Surrogate-model predictions

rhombohedral Y$_2$C (0001) on cubic HoHg (111) by estimated r2SCAN+rVV10 → ideal work of separation (W$_{sep}$) 2.17 J m⁻²
rhombohedral PtTe (0001) on orthorhombic LaRh (010) by estimated r2SCAN+rVV10 → ideal work of separation (W$_{sep}$) 1.42 J m⁻²
ZrO$_2$ (101) (tetragonal zirconia type) covered by AgMg (110) by estimated r2SCAN+rVV10 (remark: this method failed a lab check: a work of adhesion's change between two substrates) → separation work 0.96 J m⁻²
CuAl2-type Ta$_2$Si (101) covered by Pb (001) by estimated r2SCAN+rVV10 (remark: this method has passed no lab check, and failed one on pairs that react) → separation work 1.76 J m⁻²
orthorhombic HfSi$_2$ (001) on cubic VTc (110) by estimated r2SCAN+rVV10 → ideal work of separation (W$_{sep}$) 4.4 J m⁻²
cubic YRh$_2$ (111) on cubic NdB$_6$ (111) by estimated r2SCAN+rVV10 → ideal work of separation (W$_{sep}$) 2.73 J m⁻²
cubic TlBr (110) on cubic Lu$_2$Ti$_2$O$_7$ (110) by estimated r2SCAN+rVV10 → ideal work of separation (W$_{sep}$) 0.51 J m⁻²
cubic YAg (110) on rhombohedral PtCoO$_2$ (01$\bar{1}$2) by estimated r2SCAN+rVV10 → ideal work of separation (W$_{sep}$) 3.31 J m⁻²